Estimated by a model fitted to DFT

At the surrogate r²SCAN+rVV10 level, Cu(111) on IrO2(100) (remark: this method has passed no lab check, and failed one on pairs that react) shows a work of interfacial separation per unit area of 2.59 J m⁻².
According to surrogate r²SCAN+rVV10, Mg3Sb2(0001) (P-3m1) with a Sr2Nb5O9(001) (P4/mmm) overlayer (remark: this method failed a lab check: work of separation) has an interface separation energy of 1.34 J m⁻².
At the surrogate r²SCAN+rVV10 level, YSi2(10-11) (P6/mmm) with a Ti(0001) (P63/mmc) overlayer shows an interface separation energy of 3.44 J m⁻².
At the surrogate r²SCAN+rVV10 level, BaHfN2(001) (P4/nmm) with an YSi(001) (Cmcm) overlayer (remark: this method failed a lab check: work of separation) shows an interface separation energy of 1.07 J m⁻².
At the surrogate r²SCAN+rVV10 level, YPt2(100) (Fd-3m) with a Mn2Au(001) (I4/mmm) overlayer shows an interface separation energy of 3.42 J m⁻².
At the surrogate r²SCAN+rVV10 level, Rh(111) on TiAl-ended Ti3AlN(001) (antiperovskite structure) (remark: this method has passed no lab check, and failed one on pairs that react) shows a work of interfacial separation per unit area of 4.84 J m⁻².
According to surrogate r²SCAN+rVV10, ScB2(0001) (P6/mmm) with a Nb(100) (Im-3m) overlayer has an interface separation energy of 7.07 J m⁻².
According to surrogate r²SCAN+rVV10, Pm-3m NdCd(100) on P-3m1 Ni2In3(0001) has an interface separation energy of 2.49 J m⁻².
According to surrogate r²SCAN+rVV10, Pnma NdRhO3(100) on F-43m YNiSb(110) has an interface separation energy of 2.79 J m⁻².
At the surrogate r²SCAN+rVV10 level, NaCl(110) (Fm-3m) with a SrF2(110) (Fm-3m) overlayer shows an interface separation energy of 0.67 J m⁻².
At the surrogate r²SCAN+rVV10 level, NbB(001) (Cmcm) with a ScSi(010) (Cmcm) overlayer shows an interface separation energy of 2.61 J m⁻².
At the surrogate r²SCAN+rVV10 level, Pm-3n Mo3Ge(110) on I4/mcm Nb5Ge3(110) shows an interface separation energy of 4.86 J m⁻².
According to surrogate r²SCAN+rVV10, Be(0001) on Bi2O3(010) (remark: this method failed a lab check: a work of adhesion's change between two substrates) has a work of interfacial separation per unit area of 1.19 J m⁻².
At the surrogate r²SCAN+rVV10 level, SiC2N4(110) (Pn-3m) with an Ir(111) (Fm-3m) overlayer (remark: this method failed a lab check: work of separation) shows an interface separation energy of 0.64 J m⁻².
At the surrogate r²SCAN+rVV10 level, SiTe2(0001) (P-3m1) with a TaC(100) (Fm-3m) overlayer shows an interface separation energy of 1.12 J m⁻².
At the surrogate r²SCAN+rVV10 level, Ge2Sb2Te5(0001) (P-3m1) with a RbSmSe2(0001) (R-3m) overlayer shows an interface separation energy of 0.32 J m⁻².
At the surrogate r²SCAN+rVV10 level, CuGaO2(01-12) (R-3m) with a SrBiO3(10-1) (P21/c) overlayer shows an interface separation energy of 1.51 J m⁻².
At the surrogate r²SCAN+rVV10 level, TaN(100) (Fm-3m) with a HfMo2(110) (Fd-3m) overlayer shows an interface separation energy of 3.59 J m⁻².
According to surrogate r²SCAN+rVV10, CuSbS2(001) (Pnma) with a Cu2ZnGeSe4(001) (I-42m) overlayer has an interface separation energy of 0.62 J m⁻².
At the surrogate r²SCAN+rVV10 level, P63/mmc Cr2AlC(0001) on Im-3m Mo(111) shows an interface separation energy of 4.62 J m⁻².